| compound | symmetry | case | functional | remark | E_form at the VBM (q = 0) [eV] |
|---|---|---|---|---|---|
| Ca₃SnO | Pm3̄m | point defect Hᵢ, in the growth limit that most favours this defect | ML-r²SCAN with HSE06 band edges | further charges may be stable | 1.4 |
| MgSr₃O₄ | P4̄3m | point defect N_{O}, in the growth limit that most favours this defect | ML-r²SCAN with HSE06 band edges | further charges may be stable | 1.6 |
| Ba₄Hf₃O₁₀ | I4/mmm | point defect Al_{Hf}, in the growth limit that most favours this defect | ML-r²SCAN with HSE06 band edges | further charges may be stable | 1.8 |
| Ca₂Sn | Pnma | point defect Sc_{Ca}, in the growth limit that most favours this defect | ML-r²SCAN with HSE06 band edges | further charges may be stable | 0.4 |